Approximate values from a learned model (not simulated directly):

Ba6CrNi3Bi2O18 (Cmmm)
functional: ML-r2SCAN+U
incompressibility: 110 GPa

hexagonal Nb-In-Mg compound Nb2In3Mg (P6_3/mmc)
functional: ML-DFT-r2SCAN
incompressibility: 105 GPa

rhombohedral lithium magnesium silicide Li2Mg3Si2 (R-3m)
functional: ML-r2SCAN+rVV10
incompressibility: 49 GPa

tetragonal Ti-Cu-Co compound Ti4CuCo5 (P4/mmm)
functional: ML-DFT-r2SCAN
incompressibility: 163 GPa

trigonal AcFe4Gd3O15Sb (P-31c)
functional: ML-r2SCAN+U+rVV10
incompressibility: 178 GPa

cubic Ca4ITe3 (Pm-3m)
functional: ML-DFT-r2SCAN
incompressibility: 37 GPa

Ba3PF3 (Pm-3m)
functional: ML-r2SCAN+rVV10
incompressibility: 52 GPa

monoclinic silver aluminum iridium oxide Ag3Al2IrO6 (C2/m)
functional: ML-DFT-r2SCAN
incompressibility: 176 GPa

monoclinic lutetium lead selenide Lu2Pb4Se7 (P2_1)
functional: ML-DFT-r2SCAN
incompressibility: 43 GPa

orthorhombic tin platinum oxide SnPt3O8 (Cmmm)
functional: ML-r2SCAN+U
incompressibility: 236 GPa

triclinic calcium iron germanide CaFeGe2 (P1)
functional: ML-DFT-r2SCAN
incompressibility: 66 GPa

cubic magnesium platinum oxide Mg2Pt3O8 (I-43m)
functional: ML-r2SCAN+U
incompressibility: 131 GPa

monoclinic Bi4F12Mo2O3 (Cm)
functional: ML-r2SCAN+rVV10
incompressibility: 67 GPa

cubic Cu6Ga14Ni12Sc6Zn (Pm-3)
functional: ML-DFT-r2SCAN
incompressibility: 138 GPa

Nb10AlRu (P312)
functional: ML-DFT-PBEsol
incompressibility: 188 GPa

orthorhombic Ni-Ru-Al compound NiRu5Al6 (Immm)
functional: ML-DFT-r2SCAN
incompressibility: 212 GPa

ScZrWPd (P4mm)
functional: ML-DFT-r2SCAN
incompressibility: 140 GPa

orthorhombic barium manganese rhenium nitride Ba2Mn3Re3N12 (Pmmm)
functional: ML-DFT-r2SCAN
incompressibility: 94 GPa

MnRhPbAu (Cmm2)
functional: ML-DFT-r2SCAN
incompressibility: 115 GPa

monoclinic AlRh2Sc5Sn3Zn4 (Cm)
functional: ML-DFT-r2SCAN
incompressibility: 97 GPa

cubic CrO6SbSr2
functional: ML-DFT-r2SCAN
incompressibility: 176 GPa

tetragonal Ta-V-Ru compound Ta3V11Ru (P4_2/mbc)
functional: ML-DFT-r2SCAN
incompressibility: 201 GPa

triclinic F10Ni6O (P-1)
functional: ML-r2SCAN+U
incompressibility: 112 GPa

orthorhombic potassium platinum oxide K2PtO3 (Pnma)
functional: ML-r2SCAN+rVV10
incompressibility: 49 GPa

Sr2Sc21PtO25 (P1)
functional: ML-DFT-r2SCAN
incompressibility: 165 GPa

trigonal MnO2S2Sr2Zn (P3m1)
functional: ML-DFT-r2SCAN
incompressibility: 68 GPa

hexagonal Sr-Cu-Zn compound Sr3Cu2Zn4 (P-6m2)
functional: ML-DFT-r2SCAN
incompressibility: 42 GPa

monoclinic Ba-Sr-Au compound Ba2Sr3Au2 (C2/m)
functional: ML-DFT-r2SCAN
incompressibility: 17 GPa

Hf3Cr4C5 (R-3m)
functional: ML-DFT-r2SCAN
incompressibility: 189 GPa

triclinic In2MgO12TcV4 (P1)
functional: ML-r2SCAN+U
incompressibility: 181 GPa

tetragonal Cs-Zr-Al-Pb compound CsZr11Al3Pb2 (P4/mmm)
functional: ML-DFT-r2SCAN
incompressibility: 55 GPa

monoclinic vanadium oxide V2O5 (Cc)
functional: ML-r2SCAN+D4
incompressibility: 38 GPa